Crystal	Space group	Theory	Bulk modulus [GPa]
cubic La₄TaRu intermetallic	F4̄3m	ML-r2SCAN meta-GGA	52
orthorhombic Ac₃Pb₄ intermetallic	Cmcm	ML-r2SCAN+rVV10	47.6
monoclinic nickel platinum germanide (Ni₆Pt₂Ge)	C2/m	ML-r2SCAN meta-GGA	215
triclinic Ag₃OF₅	P1̄	ML-r2SCAN meta-GGA	52
trigonal La₇YIn₄₂Sb₆O₁₆	P3̄m1	ML-r2SCAN+rVV10	62
CsCuTiTeS2	Cmc21	ML-r2SCAN+rVV10	30.7
CrCo2	P-3m1	ML-r2SCAN meta-GGA	163
tetragonal ordered Ba₀.₅Ca₀.₅B₂C₂	P4/mbm	ML-r2SCAN meta-GGA	132
trigonal Si(SeO₃)₂	P3̄	ML-r2SCAN+rVV10	45.2
orthorhombic CH₇F₅N₄Zr	Pnma	ML-r2SCAN+rVV10	30.3
trigonal Zr₃FeGe₂Zn₃	P3̄	ML-r2SCAN meta-GGA	122
monoclinic (H₃O)₄(SO₄)₂·9H₂O	Cm	ML-r2SCAN+rVV10	25.1
orthorhombic NaTi₇C₆Sb₂	Amm2	ML-r2SCAN meta-GGA	116
orthorhombic ordered Hf₀.₅Ti₁.₅NbAl₂Pt	Immm	ML-r2SCAN meta-GGA	161
orthorhombic CaCr₂SeO₈	Cmmm	ML-r2SCAN+U	191
Mg7Al2Ga2Se11S2	P-3m1	ML-r2SCAN+rVV10	43.3
tetragonal Ca₃Ta₄Nb₈Au₉ intermetallic	I4mm	ML-r2SCAN meta-GGA	121
C11H11N3O6S	Cc	ML-r2SCAN+rVV10	16.6
Ag4AlVO6	Cm	ML-r2SCAN meta-GGA	98
rhombohedral ordered Cs₂Hg₀.₅Zn₀.₅As₀.₅P₀.₅	R3m	ML-r2SCAN meta-GGA	13.2
RbBaHf6N9	C2	ML-r2SCAN meta-GGA	133
tetragonal YMgAu₂ intermetallic	P4/mmm	ML-r2SCAN meta-GGA	89
hexagonal scandium yttrium nitride (ScYN)	P6̄m2	ML-r2SCAN meta-GGA	91
trigonal ordered GaSn₀.₅Ge₀.₅Rh₆	P3̄m1	ML-r2SCAN meta-GGA	236